# Learned estimates of DFT results for real and hypothetical materials (not first-principles results)

ML-HSE06+SOC run on interface of InP with Cd0.4375Mg0.5625S0.25Se0.75, (001) orientation, at the in-plane lattice constant of AlAs (remark: this method failed a lab check) finished: conduction band offset Ec(second layer) − Ec(first layer) = 0.14 eV
ML-HSE06+SOC run on interface of ZnTe0.5S0.5 with In0.1875Al0.8125As0.125Sb0.875, (001) orientation, at the in-plane lattice constant of GaSb (remark: this method failed a lab check) finished: conduction band offset Ec(second layer) − Ec(first layer) = 0.51 eV
ML-HSE06+SOC run on interface of AlSb0.5625As0.4375 with In0.5Ga0.5As0.875Sb0.125, (001) orientation, at the in-plane lattice constant of GaSb (remark: this method failed a lab check) finished: conduction band offset Ec(second layer) − Ec(first layer) = -0.99 eV
ML-HSE06+SOC run on interface of AlSb0.25As0.75 with Ga0.8125In0.1875As, (001) orientation, at the in-plane lattice constant of GaAs (remark: this method failed a lab check) finished: conduction band offset Ec(second layer) − Ec(first layer) = -0.22 eV
ML-HSE06+SOC run on interface of GaSb0.5P0.5 with Ga0.5625Al0.4375As, (001) orientation, at the in-plane lattice constant of In0.375Al0.625As (remark: this method failed a lab check) finished: conduction band offset Ec(second layer) − Ec(first layer) = -0.10 eV
ML-HSE06+SOC run on In0.125Ga0.875N/Al0.125Ga0.875N on Al0.1875Ga0.8125N(10−10) (remark: this method failed a lab check) finished: conduction band offset Ec(second layer) − Ec(first layer) = 0.46 eV
ML-HSE06+SOC run on InP/GaAs0.5P0.25Sb0.25 on GaAs(001) (remark: this method failed a lab check) finished: conduction band offset Ec(second layer) − Ec(first layer) = 0.32 eV
ML-HSE06+SOC run on interface of Al0.625In0.375P with Hg0.125Zn0.6875Cd0.1875Se, (001) orientation, at the in-plane lattice constant of InP (remark: this method failed a lab check) finished: conduction band offset Ec(second layer) − Ec(first layer) = -0.41 eV
ML-HSE06+SOC run on In0.6875Al0.0625Ga0.25As/Hg0.6875Mg0.3125S on InP(001) (remark: this method failed a lab check) finished: conduction band offset Ec(second layer) − Ec(first layer) = -0.25 eV
ML-HSE06+SOC run on interface of Ga0.8125In0.1875As with In0.5Al0.3125Ga0.1875As, (001) orientation, at the in-plane lattice constant of GaAs (remark: this method failed a lab check) finished: conduction band offset Ec(second layer) − Ec(first layer) = 0.11 eV
ML-HSE06+SOC run on interface of Al0.6875Ga0.3125As0.25P0.625Sb0.125 with GaP0.375As0.625, (001) orientation, at the in-plane lattice constant of AlAs (remark: this method failed a lab check) finished: conduction band offset Ec(second layer) − Ec(first layer) = 0.18 eV
ML-HSE06+SOC run on interface of Ga0.625Al0.375As with Mg0.6875Cd0.3125S, (110) orientation, at the in-plane lattice constant of Ge (remark: this method failed a lab check) finished: conduction band offset Ec(second layer) − Ec(first layer) = -0.32 eV
ML-HSE06+SOC run on interface of Ga0.6875In0.3125N with Ga0.0625Al0.9375N, (0001) orientation, at the in-plane lattice constant of GaN (remark: this method failed a lab check) finished: conduction band offset Ec(second layer) − Ec(first layer) = 1.72 eV
ML-HSE06+SOC run on interface of GaSb0.5625As0.4375 with Cd0.375Hg0.625S, (001) orientation, at the in-plane lattice constant of In0.6875Al0.3125As (remark: this method failed a lab check) finished: conduction band offset Ec(second layer) − Ec(first layer) = -0.84 eV
ML-HSE06+SOC run on interface of In0.4375Ga0.5625As0.75P0.25 with InP, (001) orientation, at the in-plane lattice constant of GaSb (remark: this method failed a lab check) finished: conduction band offset Ec(second layer) − Ec(first layer) = 0.26 eV
ML-HSE06+SOC run on interface of Cd0.5Zn0.5Se with Hg0.5625Cd0.4375S0.5625Se0.4375, (001) orientation, at the in-plane lattice constant of InP (remark: this method failed a lab check) finished: conduction band offset Ec(second layer) − Ec(first layer) = -0.92 eV
ML-HSE06+SOC run on interface of Mg0.9375Cd0.0625S with In0.3125Al0.6875As0.875P0.125, (001) orientation, at the in-plane lattice constant of In0.25Ga0.75As (remark: this method failed a lab check) finished: conduction band offset Ec(second layer) − Ec(first layer) = -0.05 eV
ML-HSE06+SOC run on interface of In0.3125Ga0.6875As0.3125Sb0.6875 with In0.125Al0.875As0.375Sb0.625, (001) orientation, at the in-plane lattice constant of InP (remark: this method failed a lab check) finished: conduction band offset Ec(second layer) − Ec(first layer) = 0.44 eV
ML-HSE06+SOC run on interface of Sn0.0625Ge0.9375 with Mg0.875Zn0.125S, (110) orientation, at the in-plane lattice constant of GaAs (remark: this method failed a lab check) finished: conduction band offset Ec(second layer) − Ec(first layer) = 0.55 eV
ML-HSE06+SOC run on interface of AlSb0.125As0.875 with In0.5Al0.0625Ga0.4375As0.1875P0.8125, (001) orientation, at the in-plane lattice constant of GaAs (remark: this method failed a lab check) finished: conduction band offset Ec(second layer) − Ec(first layer) = 0.03 eV
ML-HSE06+SOC run on In0.125Ga0.875As0.125Sb0.875/Al0.4375Ga0.5625As0.0625Sb0.9375 on In0.875Al0.125As(001) (remark: this method failed a lab check) finished: conduction band offset Ec(second layer) − Ec(first layer) = 0.50 eV
ML-HSE06+SOC run on Al0.5625Ga0.4375As0.75P0.25/In0.0625Al0.3125Ga0.625P on GaAs(001) (remark: this method failed a lab check) finished: conduction band offset Ec(second layer) − Ec(first layer) = -0.20 eV
ML-HSE06+SOC run on interface of ZnSe with Mg0.3125Zn0.6875Se, (001) orientation, at the in-plane lattice constant of In0.375Al0.625As (remark: this method failed a lab check) finished: conduction band offset Ec(second layer) − Ec(first layer) = 0.11 eV
ML-HSE06+SOC run on interface of ZnSe with In0.0625Al0.9375As0.5P0.5, (110) orientation, at the in-plane lattice constant of GaAs (remark: this method failed a lab check) finished: conduction band offset Ec(second layer) − Ec(first layer) = 0.05 eV